monoclinic Zn3Sb2P4(11-1) surface (P2)
functional: ML-DFT (r2SCAN)
E_vac − E_VBM: 4.88 eV